Approximate values: calculated results with some random noise added.

The approximate HSE segregation energy (from the interior of InP) for a substitutional Sn impurity (Ga or In site) at the In0.5Ga0.5As/InP(001) interface (1.43×10¹⁴ cm⁻²) is about -0.18 eV.
The approximate dielectric-dependent hybrid + spin-orbit coupling result for the electron barrier from the first layer into the second of the junction between BiAlO3 and NaTaO3, strained to NaTaO3 (001) (remark: this method failed a lab check: barrier for electrons) is 1.05 eV.
Checked the approximate HSE transition level below conduction band (+1/0) for substitutional Au paired with substitutional Bi in Si and got about 1.2 eV.
[approximate r²SCAN] The migration barrier (in all three dimensions) for vacancy-assisted diffusion of substitutional Zr on In sites in InP (q = -2) is 1.6 eV.
Approximate HSE puts the transition level below conduction band (0/-1) for Cl on C's site next to interstitial F in 4H-SiC (P63mc) at -0.43 eV.
The approximate r2SCAN+rVV10 with HSE06 band edges prediction for the conduction offset (film less substrate) of R-3m RbLuS2(0001) on Fm-3m CeO2(111) is 2.3 eV.
